Q: What does ML-DFT-r2SCAN give for O6WYb2 (space group P2/c)?
A: The bulk modulus B0 is 175 GPa.

Task: estimate the ML model of a learned potential result for amorphous silicon yttrium magnesium oxide (Si0.5Y0.31Mg0.19O1.655).
Answer: ρ 3.4 g/cc

Task: estimate the ML model of the study of adsorption in HSE06 (starting from r²SCAN's structures) result for the GeNiSb(110) surface (space group P21/c).
Answer: H adsorption energy (HSE06) -0.1 eV

Q: What does ML-r²SCAN+rVV10 give for the interface between Mg(0001) and fluorite-structured CdF2(111) (remark: this method failed a lab check)?
A: The work of separation (WoS) is 1.3 J m⁻².

Q: What does ML-r²SCAN+rVV10 give for C13H24ClNO (space group P-1)?
A: The bulk modulus B0 is 12 GPa.

Q: What does ML-r²SCAN with HSE06's shift give for a-Si-Se-Ga (39 at.% Se and 20 at.% Ga, balance Si) (remark: a learned potential made the glass; this method failed a lab check)?
A: The estimated Tauc gap energy ET is 1.4 eV.

Task: estimate the ML-DFT-HSE06 result for a-Sb-Se-Te (36 at.% Se and 26 at.% Te, balance Sb) (remark: a learned potential made the glass).
Answer: estimated Eg excluding tail states 1.5 eV

Q: What does ML-r²SCAN+rVV10 give for amorphous B oxynitride with 47% N (remark: a learned potential made the glass)?
A: The formation energy relative to the pure elements is -1.7 eV per atom.